Surrogate-model predictions

ScPd3 (100) (Pm-3m)/Co2AlSi2 (11-20) (P-3m1) stack / ML-r2SCAN+rVV10 / work of separation: 3.31 J/m²
Ibam SiS2(010) on I4mm Pb2ZrTiO6(100) [perovskite (110)] / ML-r2SCAN+rVV10 / work of separation: 0.31 J/m²
InP (100) (F-43m)/GaAs (100) (F-43m) stack / ML-r2SCAN+rVV10 / work of separation: 2.44 J/m²
P3121 IrGe4(10-10) on P63/mmc Ti2AlN(0001) / ML-r2SCAN+rVV10 / work of separation: 3.99 J/m²